1. intermetallic Y2FeZr3 in P-3: ML-r²SCAN Q_LSP (−ε′/ε″) at 633 nm 0.07
2. intermetallic Ti5NbZn6 in Immm: ML-r²SCAN Q_LSP (−ε′/ε″) at 633 nm 0.04
3. YAg2Cu6 in P6/mmm: ML-r²SCAN Q_LSP (−ε′/ε″) at 633 nm 1.02
4. intermetallic SrSc2Al6 in P6/mmm: ML-r²SCAN Q_LSP (−ε′/ε″) at 633 nm 0.08
5. Ga7 Ir2 Mg16 Ni35 Ti1 in Pbam: ML-r²SCAN Q_LSP (−ε′/ε″) at 633 nm 0.48
6. intermetallic Tb3Au4Cu in R-3m: ML-r²SCAN Q_LSP (−ε′/ε″) at 633 nm 0.79
7. Sr3Pt2Ni2Ge4 (strontium platinum nickel germanide) in Immm: ML-r²SCAN Q_LSP (−ε′/ε″) at 633 nm 0.32
8. intermetallic Y2PdZn16 in C2221: ML-r²SCAN Q_LSP (−ε′/ε″) at 633 nm 0.19
9. intermetallic GaNi2ZnAl in Imm2: ML-r²SCAN Q_LSP (−ε′/ε″) at 633 nm 0.20
10. intermetallic YInAg4 in F-43m: ML-r²SCAN Q_LSP (−ε′/ε″) at 633 nm 0.80
11. ZrRhPdCu in Pmmm: ML-r²SCAN Q_LSP (−ε′/ε″) at 633 nm 0.00
12. intermetallic Na3PdAl4 in Pmmn: ML-r²SCAN Q_LSP (−ε′/ε″) at 633 nm 0.19